Rough figures, taken from calculations and perturbed at random

{"formula": "monoclinic hafnium dioxide", "sg": "P21/c", "case": "N_{O}–Nb_{Hf} complex", "xc": "approximate DFT-HSE06", "transition level above valence band (+3/0) [eV]": 1.29}